Machine-learning estimates, not calculations

With ML-predicted hybrid DFT (HSE06), we obtain for the V_Al–Sn_Al pair in alpha-Al₂O₃ (R3̄c) (remark: shallow levels aren't counted) a donor ionization energy (+/0) of 6.99 eV.